Estimates, from a fitted model

# ML-estimated formation enthalpy per atom [eV/atom]; ML-estimated volume per atom [Å³]; ML-estimated Debye temperature [kelvins]
Sr3F4O -3.93, 16.57, 370
Sr3Sb2NiO9 -2.39, 12.72, 410
Na2CoF4 -2.72, 12.34, 430
Ge4Sb2S7 -0.37, 24.3, 220
YbPb8P7O27 -2.25, 14.03, 300
KSrNdH6 -0.56, 14.79, 330
HoCoS3 -1.39, 17.87, 330
Na3HgP3F20 -2.74, 13.65, 210
Li3CrO3N (Pmn21) -1.88, 10.49, 550
Ca3InO -1.58, 23.2, 330
CoS3 -0.44, 15.52, 480
SrEuTi2Nb6O21 -3.09, 12.45, 490
Cu3Co2H6S5O23 -1.34, 10.51, 400
Ba2Zr6InBr17 -1.74, 29.8, 170
Li16.42Si3Sn -0.28, 16.50, 440
ZnVO2 -2.07, 10.08, 540
Ag12Ta4O13 -1.41, 14.38, 200
Mn2O(CuO4)2 -1.01, 12.26, 350
Ti3Co2O8 -2.69, 10.76, 570
Na3Ga2 -0.11, 24.6, 250
SrMn 0.07, 31.8, 180
Cs3Li(SO4)2 (P-3m1) -2.13, 17.86, 250
PdCl3 -0.55, 23.2, 180
CrNi5O8 -1.40, 10.04, 520